Rough figures, taken from calculations and perturbed at random

According to approximate HSE, the complex formed by substitutional Be on the B site and substitutional C on the B site (Be<sub>B</sub>–C<sub>B</sub>) in h-boron nitride has a (-/0) defect level below the bottom of the conduction band of 0.51 eV.
According to approximate HSE, the complex formed by substitutional C on the O site and H in an interstitial position (C<sub>O</sub>–H<sub>i</sub>) in baddeleyite-type hafnium dioxide has a (+/3+) defect level below the bottom of the conduction band of 3.35 eV.
According to approximate HSE, a vacancy of Si next to a vacancy of Si in 4H-SiC in P63mc (remark: v_Si–v_Si(0) can rearrange into a lower defect; v_Si–v_Si(-1) can rearrange into a lower defect; the host may rearrange around v_Si–v_Si(-1)) has a (-/0) defect level below the bottom of the conduction band of 1.44 eV.
At the approximate HSE level, the complex formed by substitutional Na on the Mg site and an O vacancy (Na<sub>Mg</sub>–V<sub>O</sub>) in magnesia (MgO) shows a (-/0) defect level below the bottom of the conduction band of 2.14 eV.
According to approximate HSE, the complex formed by substitutional Mg on the Al site and substitutional N on the O site (Mg<sub>Al</sub>–N<sub>O</sub>) in alpha-aluminium oxide has a (0/+) defect level below the bottom of the conduction band of 6.64 eV.
At the approximate HSE level, the complex formed by substitutional Zr on the Si site and a native O interstitial (Zr<sub>Si</sub>–O<sub>i</sub>) in α-quartz silicon dioxide shows a (0/+) defect level below the bottom of the conduction band of 5.89 eV.
According to approximate HSE, Al on Hf's site next to a vacancy of O in HfZrO4 in Pc (an ordered alloy) has a (-/0) defect level below the bottom of the conduction band of 1.17 eV.
At the approximate HSE level, the complex formed by a Ge vacancy and H in an interstitial position (V<sub>Ge</sub>–H<sub>i</sub>) in germanium (Ge) (remark: at or just beyond a band edge in HSE06) shows a (0/+) defect level below the bottom of the conduction band of 0.95 eV.
At the approximate HSE level, the complex formed by substitutional Ga on the Ti site and substitutional Mg on the Ti site (Ga<sub>Ti</sub>–Mg<sub>Ti</sub>) in rutile titania in P4<sub>2</sub>/mnm (remark: sensitive to the host's soft mode; the host may rearrange around Ga_Ti–Mg_Ti(+2); Ga_Ti–Mg_Ti(0) may not be converged) shows a (0/2+) defect level below the bottom of the conduction band of 3.04 eV.
According to approximate HSE, a vacancy of Zr next to interstitial H in ZrSiO4 in I41/amd (remark: the host may rearrange around v_Zr–H_i(+1)) has a (-/+) defect level below the bottom of the conduction band of 4.95 eV.